Mg8Sn3Ge (space group Pm-3m)
functional: ML-r2SCAN
electron band mass: 0.274 m_0

BaHf2F10 (space group No. 15)
functional: ML-r2SCAN
electron band mass: 4.0 m_0

Rb3SF7 (space group No. 127)
functional: ML-r2SCAN
electron band mass: 5.2 m_0

CaTc(AsO4)2 (space group No. 12)
functional: ML-r2SCAN
electron band mass: 8.8 m_0

Ca2YAgAsBr5 (space group R-3m)
functional: ML-r2SCAN+rVV10
electron band mass: 0.66 m_0

Mg35Cu4GeO40 (space group No. 12)
functional: ML-r2SCAN+U, without spin-orbit coupling, over all directions
electron band mass: 8.6 m_0

AgHg2AlSe2S2 (space group Cm)
functional: ML-r2SCAN+rVV10
electron band mass: 0.114 m_0

Si10H16Br6K2P2 (space group No. 6)
functional: ML-r2SCAN+rVV10
electron band mass: 0.87 m_0

Sr2TiGeO6 (space group No. 225)
functional: ML-r2SCAN
electron band mass: 2.31 m_0

Ag2RbPuO5 (space group R-3m)
functional: ML-r2SCAN
electron band mass: 4.1 m_0

LiTl3Ni2Cl8 (space group No. 164)
functional: ML-r2SCAN+U+rVV10
electron band mass: 5.5 m_0

LaTiRuO6 (space group No. 149)
functional: ML-r2SCAN+U
electron band mass: 6.2 m_0

YMoSe3 (space group No. 2)
functional: ML-r2SCAN+rVV10
electron band mass: 1.07 m_0

HgIn2O4 (space group No. 62)
functional: ML-r2SCAN
electron band mass: 0.231 m_0

Na2TiO3 (space group No. 29)
functional: ML-r2SCAN
electron band mass: 4.4 m_0

ordered In2Te3.5Se1.5 (space group No. 6)
functional: ML-r2SCAN+rVV10
electron band mass: 0.38 m_0

RbAlSb4 (space group Pnma)
functional: ML-r2SCAN+rVV10
electron band mass: 0.267 m_0

CsLu2CuS4 (space group No. 63)
functional: ML-r2SCAN
electron band mass: 0.61 m_0

BaCaS2 (space group P4/n)
functional: ML-r2SCAN
electron band mass: 0.56 m_0

NbOF (space group No. 119)
functional: ML-r2SCAN
electron band mass: 1.56 m_0

Li2MgHfO4 (space group No. 10)
functional: ML-r2SCAN
electron band mass: 0.79 m_0

Rb2Cs5O2I3 (space group I4/mmm)
functional: ML-r2SCAN+rVV10
electron band mass: 0.39 m_0

Na6Hf2O7 (space group No. 150)
functional: ML-r2SCAN+rVV10
electron band mass: 0.50 m_0

Cs2PbGeSe2S2 (space group No. 5)
functional: ML-r2SCAN
electron band mass: 0.82 m_0

CaPtGe2S6 (space group C2/c)
functional: ML-r2SCAN
electron band mass: 0.85 m_0

KRbZrPb3O7 (space group No. 15)
functional: ML-r2SCAN
electron band mass: 0.63 m_0

Ca6YIn(BO3)6 (space group No. 148), carriers: electrons
functional: ML-HSE06 with spin-orbit coupling where it matters
electron band mass: 0.62 m_0

RbSeO2F (space group No. 156)
functional: ML-r2SCAN
electron band mass: 1.06 m_0

Na2Mn2SiTe5 (space group No. 121)
functional: ML-r2SCAN+rVV10
electron band mass: 0.77 m_0

TlAlCl4 (space group Pnma)
functional: ML-r2SCAN+rVV10
electron band mass: 1.18 m_0

Rb2CaPaS4 (space group No. 10)
functional: ML-r2SCAN+rVV10
electron band mass: 2.76 m_0

Cs2Ca4TeF14 (space group No. 71)
functional: ML-r2SCAN
electron band mass: 3.5 m_0